ML-r2SCAN with HSE06 band edges predicts that the Zr$_{5}$Si$_{3}$/ZnO(10$\bar{1}$0) contact (remark: this method failed a lab check) has a barrier height Φ$_{Bn}$ of -0.20 eV.